Ag4CdP12 (#60), substitutional Eu impurity at the Ag site; an ML model of the study of a defect (r²SCAN+rVV10, against HSE06's band edges) (remark: further charges may be stable); E_f(defect) at EF = (EV + EC)/2 for the most favorable chemical potentials 1.46 eV
CaZrO3 (calcium zirconium trioxide) (#62), substitutional F impurity at the O site, optimal growth conditions for forming the defect; ML-r²SCAN with HSE06 band edges (remark: further charges may be stable); defect formation energy E^f for a mid-gap Fermi level -1.26 eV
Bi4Te3S3 (Pmc21), interstitial Te, in the growth that favours it most; ML-r²SCAN+rVV10 with HSE06 band edges (remark: further charges may be stable); defect formation energy E^f for a mid-gap Fermi level 1.32 eV
As4BeMgSn2 (#82), Cl in an interstitial position; an ML model of the study of a defect (r²SCAN+rVV10, against HSE06's band edges) (remark: further charges may be stable); E_f(defect) at EF = (EV + EC)/2 for the most favorable chemical potentials 3.11 eV
AlInP2 (#115), substitutional Pd impurity at the P site; an ML model of the study of a defect (r²SCAN, against HSE06's band edges) (remark: further charges may be stable); E_f(defect) at EF = (EV + EC)/2 for the most favorable chemical potentials 2.35 eV
As3Ge3Rb (#62), substitutional Si impurity at the As site, optimal growth conditions for forming the defect; ML-r²SCAN+rVV10 with HSE06 band edges (remark: further charges may be stable); defect formation energy E^f for a mid-gap Fermi level 0.77 eV
chalcopyrite copper aluminium ditelluride, substitutional vanadium impurity at the Cu site, optimal growth conditions for forming the defect; ML-r²SCAN+rVV10 with HSE06 band edges (remark: further charges may be stable); defect formation energy E^f for a mid-gap Fermi level 1.82 eV
ZrO2 (zirconium oxide) (#14), substitutional vanadium impurity at the Zr site; an ML model of the study of a defect (r²SCAN, against HSE06's band edges) (remark: further charges may be stable); E_f(defect) at EF = (EV + EC)/2 for the most favorable chemical potentials 1.00 eV
BaAg2SiSeS3 (P1), Se vacancy, in the growth that favours it most; ML-r²SCAN+rVV10 with HSE06 band edges (remark: further charges may be stable); defect formation energy E^f for a mid-gap Fermi level 1.64 eV
Al2O5Sr2 (#46), Sr self-interstitial, optimal growth conditions for forming the defect; ML-r²SCAN with HSE06 band edges (remark: further charges may be stable); defect formation energy E^f for a mid-gap Fermi level 2.75 eV
GaAlSb2 (P-4m2), C on Sb's site, in the growth that favours it most; ML-r²SCAN+rVV10 with HSE06 band edges (remark: further charges may be stable); defect formation energy E^f for a mid-gap Fermi level 1.90 eV
Ba2LaInTe5 (Cmc21), Y on Ba's site, in the growth that favours it most; ML-r²SCAN+rVV10 with HSE06 band edges (remark: further charges may be stable); defect formation energy E^f for a mid-gap Fermi level 0.46 eV
CaGa2As2 (R-3m), Ge on As's site, in the growth that favours it most; ML-r²SCAN with HSE06 band edges (remark: further charges may be stable); defect formation energy E^f for a mid-gap Fermi level -0.28 eV
Zn2SeTe (P-4m2), P on Te's site, in the growth that favours it most; ML-r²SCAN with HSE06 band edges (remark: further charges may be stable); defect formation energy E^f for a mid-gap Fermi level 0.11 eV
Rb3La(PO4)2 (P-3m1), O vacancy; an ML model of the study of a defect (r²SCAN, against HSE06's band edges) (remark: further charges may be stable); E_f(defect) at EF = (EV + EC)/2 for the most favorable chemical potentials 0.77 eV
CsGeSe (#12), substitutional I impurity at the Se site, optimal growth conditions for forming the defect; ML-r²SCAN+rVV10 with HSE06 band edges (remark: further charges may be stable); defect formation energy E^f for a mid-gap Fermi level 1.20 eV
Mg2C3 (dimagnesium tricarbide) (#12), substitutional P impurity at the C site, optimal growth conditions for forming the defect; ML-r²SCAN with HSE06 band edges (remark: further charges may be stable); defect formation energy E^f for a mid-gap Fermi level 2.66 eV
NaZnPO4 (P21/c), N on O's site, in the growth that favours it most; ML-r²SCAN with HSE06 band edges (remark: further charges may be stable); defect formation energy E^f for a mid-gap Fermi level 2.34 eV
AlIn3Sb4 (#215), substitutional Mg impurity at the In site, optimal growth conditions for forming the defect; ML-r²SCAN+rVV10 with HSE06 band edges (remark: further charges may be stable); defect formation energy E^f for a mid-gap Fermi level 0.28 eV
SeTe (#1), substitutional Cl impurity at the Se site, optimal growth conditions for forming the defect; ML-r²SCAN+rVV10 with HSE06 band edges (remark: further charges may be stable); defect formation energy E^f for a mid-gap Fermi level 0.94 eV
O5OsRb2 (#62), O self-interstitial, optimal growth conditions for forming the defect; ML-r²SCAN with HSE06 band edges (remark: further charges may be stable); defect formation energy E^f for a mid-gap Fermi level 1.74 eV
AlGe4Si6Tc (#164), substitutional P impurity at the Ge site, optimal growth conditions for forming the defect; ML-r²SCAN with HSE06 band edges (remark: further charges may be stable); defect formation energy E^f for a mid-gap Fermi level 0.53 eV
Ba2CaMoO6 (I4/m), Rb on Ca's site, in the growth that favours it most; ML-r²SCAN with HSE06 band edges (remark: further charges may be stable); defect formation energy E^f for a mid-gap Fermi level 1.74 eV
CdHg2STe2 (#36), Au in an interstitial position; an ML model of the study of a defect (r²SCAN+rVV10, against HSE06's band edges) (remark: further charges may be stable); E_f(defect) at EF = (EV + EC)/2 for the most favorable chemical potentials 0.62 eV
AlInN2 (#115), In-on-Al antisite, optimal growth conditions for forming the defect; ML-r²SCAN+rVV10 with HSE06 band edges (remark: further charges may be stable); defect formation energy E^f for a mid-gap Fermi level 0.21 eV
K2CO3 (C2/c), interstitial H, in the growth that favours it most; ML-r²SCAN with HSE06 band edges (remark: further charges may be stable); defect formation energy E^f for a mid-gap Fermi level 1.80 eV
Cd4HgTe7 (P63mc), Al on Cd's site, in the growth that favours it most; ML-r²SCAN+rVV10 with HSE06 band edges (remark: further charges may be stable); defect formation energy E^f for a mid-gap Fermi level 0.19 eV
S3Sb4Se3 (#26), substitutional Si impurity at the Sb site; an ML model of the study of a defect (r²SCAN+rVV10, against HSE06's band edges) (remark: further charges may be stable); E_f(defect) at EF = (EV + EC)/2 for the most favorable chemical potentials 1.12 eV
Sr3AlAs3 (Cmce), Si on Al's site, in the growth that favours it most; ML-r²SCAN+rVV10 with HSE06 band edges (remark: further charges may be stable); defect formation energy E^f for a mid-gap Fermi level 0.41 eV
Ca2MgO3 (P-3m1), Li on Mg's site; an ML model of the study of a defect (r²SCAN, against HSE06's band edges) (remark: further charges may be stable); E_f(defect) at EF = (EV + EC)/2 for the most favorable chemical potentials -0.72 eV
YSiSe3 (P-31m), Y vacancy, in the growth that favours it most; ML-r²SCAN+rVV10 with HSE06 band edges (remark: further charges may be stable); defect formation energy E^f for a mid-gap Fermi level 2.51 eV
Mg2V2O7 (magnesium pyrovanadate) (#12), substitutional Li impurity at the Mg site, optimal growth conditions for forming the defect; ML-r²SCAN with HSE06 band edges (remark: further charges may be stable); defect formation energy E^f for a mid-gap Fermi level 1.06 eV